We used a machine-learned model to estimate what the named method would give for every value below; these are not calculations or measurements. Some random noise has been added.

The work of adhesion (energy per area to part the interface into relaxed surfaces, leaving the impurity where the energy is lower) that estimated r2SCAN assigns to W(110) in contact with TaN-ended TaN(10-11) (tungsten carbide structure) across an interface containing an amount of Mg equivalent to 0.42 ML (remark: not checked against measurements) is about 2.0 J/m2.
Here the work of separation (relaxed, with the impurity staying on whichever surface gives the lower energy) for the Re(0001)/HfO2(101) (tetragonal zirconia structure) interface after the addition of H at an areal density of 13.4 nm^-2 (remark: not checked against measurements) is given by estimated r2SCAN as 0.0 J/m².
This section concerns a layer of Rh(001) on a substrate of CaF2(111) (fluorite structure) with P at a dose of 3.0e14 cm^-2 sandwiched between them (remark: not checked against measurements), whose relaxed work of separation in estimated r2SCAN is about 0.11 J/m².
Next is the Ag(001)/Ta-ended Ta2AlC(0001) (211 MAX structure) junction incorporating an amount of Ti equivalent to 1.27 ML (remark: this method has passed no lab check, and failed one on pairs that react), where estimated r2SCAN+rVV10 puts the relaxed work of separation (cost per unit area of detaching the film, with the impurity on the more favourable face) at 3.4 J/m2.
For a system consisting of TiN(001) on Mo2C(111) (ζ-Fe2N structure) with an amount of S equivalent to 0.34 ML trapped beneath the film (remark: not checked against measurements), the estimated r2SCAN relaxed separation work is 0.8 J/m².
Estimated r2SCAN+rVV10 puts the work of adhesion (energy per area to part the interface into relaxed surfaces, leaving the impurity where the energy is lower) for In(101) on ZrO2(210) (polar orthorhombic hafnia structure) with 6.9e14 atoms/cm² of C where the two meet (remark: this method failed a lab check: a work of adhesion's change between two substrates) at about 0.5 J/m2.
Result for an interface holding 6.3e14 H atoms per square centimetre between Ni(111) and WO3(010) (monoclinic tungsten trioxide structure) (remark: not checked against measurements), estimated r2SCAN level, relaxed separation energy per unit area: about 0.4 J/m².
For the interfacial work of separation (both surfaces relaxed, impurity retained by the one that binds it more strongly) of the Cu(111)/Ga2O3(100) (β-gallia structure) interface after the addition of 1.1e15 H atoms per square centimetre (remark: this method failed a lab check: a work of adhesion's change between two substrates), estimated r2SCAN+rVV10 yields 0.6 J/m2.
When Bi(0001) on W-ended W2B(001) (CuAl2 structure) with S at an areal density of 7.3 nm^-2 between them (remark: not checked against measurements) is treated with estimated r2SCAN, the relaxed separation energy per unit area is 0.0 J/m2.
